To the reader: each result here is what a machine-learned model estimates the named functional would give, not a calculation or measurement. Some random noise has been added.

Based on ML-estimated DFT-r2SCAN, the segregation energy (minimum dopant energy over interface sites minus its energy within the semiconductor) for the Pd interstitial at the junction of Ti0.8B0.2O1.63N0.18 and SiGe(001) (remark: an idealized interface; a learned potential made the glass) is estimated at -1.0 eV.
The short answer is that the ML-estimated DFT-HSE06 sequential binding energy (energy with which the preformed neutral cluster holds one further neutral interstitial) for the Au_i defect attached to the vacancy-dopant cluster Bi2V in diamond-cubic germanium is about 3.13 eV.
ML-estimated DFT-r2SCAN puts the interfacial work of separation (both surfaces relaxed, impurity retained by the one that binds it more strongly) for a layer of Ce(111) on a substrate of delafossite-type PtCoO2(11-20) with an amount of C equivalent to 1.22 ML sandwiched between them (remark: not checked against measurements) at about 1.6 J/m².
The entry for the defect in germanium made by adding an interstitial Ru atom to a dopant-vacancy complex of composition Sb4V (remark: all defects neutral) records the ML-estimated DFT-HSE06 interstitial-to-cluster binding energy as 1.7 eV.
